- CaPaCl6 [C2]: ML-HSE06 hybrid DFT predicted bandgap energy 3.35 eV
- La3NiSn2S9 [P-3m1]: ML-HSE06 hybrid DFT predicted bandgap energy 0.00 eV
- K2PtSO5 [P21/m]: ML-HSE06 hybrid DFT predicted bandgap energy 3.82 eV
- BeCo4GeS8 [F-43m]: ML-HSE06 hybrid DFT predicted bandgap energy 0.25 eV
- SnGeNiS4 [P21]: ML-HSE06 hybrid DFT predicted bandgap energy 1.98 eV
- BaTa2F11 [Ibam]: ML-HSE06 hybrid DFT predicted bandgap energy 0.08 eV
- CoCl3F4 [P-1]: ML-HSE06 hybrid DFT predicted bandgap energy 0.44 eV
- RbLuS2 [R-3m]: ML-HSE06 hybrid DFT predicted bandgap energy 3.27 eV
- RuOs3Al12 [Pmm2]: ML-HSE06 hybrid DFT predicted bandgap energy 0.24 eV
- Rb2LaCeSe4 [P2/m]: ML-HSE06 hybrid DFT predicted bandgap energy 3.04 eV
- Ca2BiBr [C2/c]: ML-HSE06 hybrid DFT predicted bandgap energy 1.46 eV
- Na2RhF6 [Pc]: ML-HSE06 hybrid DFT predicted bandgap energy 2.32 eV
- BaBON [P21/c]: ML-HSE06 hybrid DFT predicted bandgap energy 4.33 eV
- Sr3O2At2 [C2/m]: ML-HSE06 hybrid DFT predicted bandgap energy 3.55 eV
- MnRuO3 [I41/a]: ML-HSE06 hybrid DFT predicted bandgap energy 1.10 eV
- C10Br14F6N2O4V2 [P-1]: ML-HSE06 hybrid DFT predicted bandgap energy 2.74 eV